| Formula | Method | Remark | Work of separation [J/m²] |
|---|---|---|---|
| Pm-3m Ni3Si(110)/P-3m1 Ta2C(0001), lattice match 2 | ML-r2SCAN+rVV10 | this method failed a lab check | 5.41 |